Estimates for ideal, clean interfaces

Crystal  Method  Remark  Work of interfacial separation per unit area [J/m²]
Os(0001)/ZnTiO3(10−14)  ML-estimated r2SCAN+rVV10  this method failed a lab check: a work of adhesion's change between two substrates  1.78